Estimated by a model fitted to DFT

Crystal, Functional, W_sep [J m⁻²]
NbTe4(110)/HfIr3(110) junction, ML-r2SCAN+rVV10, 2.42
Ima2 Sr2In2O5(100) on Pm-3m Mg3NF3(100), ML-r2SCAN+rVV10, 1.38